At the ML-r2SCAN level, AgMnAsS$_3$ (P4$_3$22) shows a distance to the next valence band of its spin of 0.008 eV.
At the ML-r2SCAN+rVV10 level, Ti$_3$InN (111) covered by As$_2$Te$_3$ (100), coincidence cell 4 shows a shortest distance across of 2.52 Å.